Approximate values from a learned model (not first-principles results).

amorphous Te41S37P15Si7 by ML-r2SCAN+rVV10 (remark: a learned potential made the glass) => material density 3.85 g/cm3
Co3TlN (Pm-3m), (310) surface by ML-r2SCAN => WF 4.29 eV
monoclinic Rh5Al3Co2Be2Se16 (001) surface (P2, No. 3) by ML-r2SCAN => ionization potential (IP) 5.48 eV
NbSeS (P-3m1), (11-22) surface by ML-r2SCAN => WF 5.59 eV
orthorhombic IrRhTi2 (Cmmm, No. 65) by ML-r2SCAN => unscreened plasma frequency 5.26 eV
orthorhombic SrOHBr (Pnma, No. 62) by ML-r2SCAN => bulk elastic modulus 29.1 GPa
amorphous Y33Sr29As21Al17 oxide by an ML model of a learned potential => mass density ρ_m 4.32 g/cm3
Cs4MoW3F28 (P21) by ML-r2SCAN+rVV10 => mean κ_lat at 300 K with no phonon–isotope scattering (r2SCAN phonon BTE) 0.39 W/mK
monoclinic CrZrTeO6 (Pc, No. 7) by ML-r2SCAN+U => bulk elastic modulus 182 GPa
V5ReN3 (Cm) by ML-r2SCAN => estimated band gap 0.00 eV
Ba0.5Ca0.5ZrO3/PbTiO3 heterojunction on a (001) AgNbO3 substrate by an ML model of a dielectric-dependent hybrid + spin-orbit coupling (remark: this method failed a lab check) => VBO (Ba0.5Ca0.5ZrO3 − PbTiO3) -1.52 eV
NdMg5Zn (Cmcm), (130) surface by ML-r2SCAN => hydrogen adsorption energy calculated with the r²SCAN functional -0.66 eV
orthorhombic AuLa2As (Cmcm, No. 63) by ML-HSE06 => estimated band gap 0.00 eV
monoclinic PdAlGe (C2/m, No. 12), pair of Ge_Pd and Pd_Ge antisite defects, charge: 0 by ML-r2SCAN => antisite pair formation energy (nearby sites) 1.18 eV
RbPrSe2(0001) [R-3m]/ZnSiO3(100) [C2/c] junction by ML-r2SCAN+rVV10 with HSE06 band edges (remark: 4f levels left out) => VBO (RbPrSe2 − ZnSiO3) 2.57 eV
amorphous GeO2-doped TeO2 (17 mol% GeO2) by ML-r2SCAN+rVV10 (remark: a learned potential made the glass) => material density 5.40 g/cm3
monoclinic In11ScN12 (Cm, No. 8) by ML-r2SCAN+rVV10 => ΔH_f -0.30 eV per atom
CCl2F2 (Fdd2) by ML-r2SCAN => estimated band gap 6.17 eV
orthorhombic Nb6Ta5Y (001) surface (Immm, No. 71) by ML-r2SCAN => hydrogen adsorption energy calculated with the r²SCAN functional -1.11 eV
amorphous Al2O3-B2O3-SrO-K2O (molar ratio 24:23.2:40:12.8) by ML-r2SCAN with HSE06's shift (remark: a learned potential made the glass; this method failed a lab check) => estimated E_g (Tauc) 5.50 eV
In0.5625Al0.4375P/In0.3125Ga0.6875As0.625P0.375 heterojunction on a (001) GaAs substrate by ML-HSE06 + spin-orbit coupling (remark: this method failed a lab check) => CBO (In0.3125Ga0.6875As0.625P0.375 − In0.5625Al0.4375P) -0.29 eV
monoclinic GaLiRb2S3 (C2/m, No. 12) by ML-r2SCAN => estimated band gap 3.40 eV
Zr5Ni3C (P63/mcm), neutral C vacancy, C-rich by ML-r2SCAN => formation energy E_f 1.40 eV
rhombohedral Ti4CdS8 (R-3m, No. 166) by ML-r2SCAN => estimated band gap 0.00 eV